Estimated by a model fitted to DFT

ML-HSE06 predicts that the O vacancy beside Cl on the O site in anatase TiO2 (I41/amd) (remark: shallow levels aren't counted) has a ε(+6/+5) − E_V of 0.53 eV.